These calculated values have been blurred a little, so none is exact

Diffusing Cl interstitials carrying total charge -1 in GaAs (zinc-blende) was studied in approximate r2SCAN, where its migration enthalpy (in all three dimensions) equals 0.72 eV.
Fe atom at an interstitial site with charge +1 in Si (diamond-cubic, unpaired electrons: 3) was studied in approximate r2SCAN (remark: The lowest form's or the saddle's largest moves, in the smaller cell and then in HSE06, add up to over 0.8 Å, so HSE06's value is less sure), where its migration barrier (in all three dimensions) equals 0.21 eV.